Estimated by a model fitted to DFT

| Formula | Symmetry | Case | Theory | Remark | (+2/+1) charge transition level below the CBM [eV] |
|---|---|---|---|---|---|
| C | Fd-3m | Ge on C's site next to Pd on C's site | estimated HSE06 | shallow levels aren't counted | 4.85 |